Neural-network predictions for known or invented materials (not simulated directly).

[ML-r²SCAN] Pd3 Si7 [Im-3m]: ε″ (interband, 1.5 eV) = 32.6
[ML-r²SCAN] Ba2 Ge3 Sn2 [R-3m]: ε″ (interband, 1.5 eV) = 17.3
[ML-r²SCAN] Ge1 N2 Sb1 Sc4 [P-6m2]: ε″ (interband, 1.5 eV) = 20.5
[ML-r²SCAN] La2 Sn1 Zn7 [P-4m2]: ε″ (interband, 1.5 eV) = 22.2
[ML-r²SCAN] Pd4 Pt1 Sc1 [Cmmm]: ε″ (interband, 1.5 eV) = 26.0
[ML-r²SCAN] Ba3 Ga7 Ni6 Ru4 Zn3 [R-3m]: ε″ (interband, 1.5 eV) = 22.8
[ML-r²SCAN] Ca2 Cu1 Ni1 [R3m]: ε″ (interband, 1.5 eV) = 11.5
[ML-r²SCAN] C1 Pd1 Ti2 [R-3m]: ε″ (interband, 1.5 eV) = 18.2